Machine-learning estimates for possibly hypothetical materials (not simulated directly):

According to ML-r2SCAN+rVV10, the (010) surface of monoclinic LaHfSbO6 (space group P2_1/c, no. 14) has an IP of 6.63 eV. According to ML-r²SCAN, the (010) surface of monoclinic Ag2CdSiS4 (space group Pc, no. 7) has an IP of 6.05 eV. At the ML-r²SCAN level, the (101) surface of Rb3RuH7 (space group P42/mnm) shows an IP of 3.03 eV. According to ML-r2SCAN+rVV10, the (40-1) surface of monoclinic PaBr4 (space group Cm, no. 8) has an IP of 5.67 eV. At the ML-r2SCAN+rVV10 level, the (100) surface of orthorhombic HgScPo2 (space group Pnma, no. 62) shows an IP of 4.90 eV. At the ML-PBEsol level, the (10-11) surface of rhombohedral ZnGe2O5 (space group R-3, no. 148) shows an IP of 7.42 eV. At the ML-r²SCAN level, the (201) surface of orthorhombic Ca2PtO4 (space group Pbam, no. 55) shows an IP of 3.81 eV. According to ML-r2SCAN+rVV10, the (102) surface of monoclinic NaNdS2 (space group P2_1/c, no. 14) (remark: 4f levels left out) has an IP of 5.07 eV. At the ML-r2SCAN+rVV10 level, the (0001) surface of hexagonal AuAlS2 (space group P6_3/mmc, no. 194) shows an IP of 5.55 eV. According to ML-r²SCAN, the (100) surface of triclinic NaSr3GeS3 (space group P-1, no. 2) has an IP of 3.61 eV. At the ML-r²SCAN level, the (01-12) surface of trigonal Ba3Ge6O12N2 (space group P-3, no. 147) shows an IP of 6.14 eV. According to ML-r2SCAN+rVV10, the (11-1) surface of CaLa2GeO6 (space group P21/c) has an IP of 5.36 eV. At the ML-r2SCAN+rVV10 level, the (110) surface of orthorhombic Cs2K2GaTe2Cl2 (space group Pbam, no. 55) shows an IP of 2.91 eV. At the ML-PBEsol level, the (100) surface of AgLaTa2O7 (space group Imma) shows an IP of 5.01 eV. At the ML-r2SCAN+rVV10 level, the (010) surface of orthorhombic Dy3S2Br5 (space group Pnma, no. 62) (remark: 4f levels left out) shows an IP of 7.14 eV. According to ML-r²SCAN, the (100) surface of tetragonal VBiO4 (space group I4_1md, no. 109) has an IP of 6.67 eV.